Values estimated by a neural network for possibly hypothetical materials:

ML-DFT (r2SCAN) gives a-Cu–Pb–P (76 at.% Cu, 21 at.% Pb and 3 at.% P) (remark: a learned potential made the glass; the modulus is about 15% above a fully relaxed glass's) a Young's modulus of 53 GPa. ML-r²SCAN+rVV10 predicts that non-crystalline Hf0.67Mg0.18Al0.15Ox (remark: a learned potential made the glass) has a Young's modulus of 149 GPa. ML-DFT (r2SCAN) predicts that amorphous cobalt-iron-phosphorus (40 at.% Co, 40 at.% Fe and 20 at.% P) (remark: a learned potential made the glass; the modulus is about 15% above a fully relaxed glass's) has a Young's modulus of 158 GPa. ML-r²SCAN+rVV10 gives non-crystalline Ge–As–P (52 at.% Ge, 11 at.% As and 37 at.% P) (remark: a learned potential made the glass) a Young's modulus of 65 GPa. ML-r²SCAN+rVV10 gives amorphous Sb36Se46Te18 (remark: a learned potential made the glass) a Young's modulus of 20 GPa. ML-r²SCAN+rVV10 gives non-crystalline Ta0.6Al0.24Y0.16Ox (remark: a learned potential made the glass) a Young's modulus of 102 GPa. ML-r²SCAN+rVV10 predicts that amorphous Al84Ti16 oxide (remark: a learned potential made the glass) has a Young's modulus of 158 GPa. ML-r²SCAN+rVV10 predicts that non-crystalline Ga–As–Se (15 at.% Ga, 46 at.% As and 39 at.% Se) (remark: a learned potential made the glass) has a Young's modulus of 26 GPa. ML-r²SCAN+rVV10 predicts that non-crystalline Ge–Sb–Se (28 at.% Ge, 40 at.% Sb and 32 at.% Se) (remark: a learned potential made the glass) has a Young's modulus of 32 GPa. ML-r²SCAN+rVV10 predicts that non-crystalline Si-La-Zr-B-O-N (cation ratio Si:La:Zr:B = 50:26:16:8, N/(N+O) = 0.59) (remark: a learned potential made the glass) has a Young's modulus of 116 GPa. ML-r²SCAN+rVV10 gives non-crystalline Si0.44Al0.31B0.25Ox (remark: a learned potential made the glass) a Young's modulus of 65 GPa. ML-r²SCAN+rVV10 predicts that non-crystalline Hf0.52Zr0.27Al0.13Ta0.08Ox (remark: a learned potential made the glass) has a Young's modulus of 143 GPa.